amorphous P31Se69 was studied in ML-r2SCAN+rVV10 (remark: a learned potential made the glass), where its Young's modulus E equals 14.1 GPa.